At the ML-HSE06 level, BaSe (Fm-3m, no. 225) shows an ε_∞ of 4.69.
According to ML-r2SCAN+rVV10, NiSi2(111)/1L-Bi2Se3 has an unrelaxed W_sep of 0.48 J/m^2.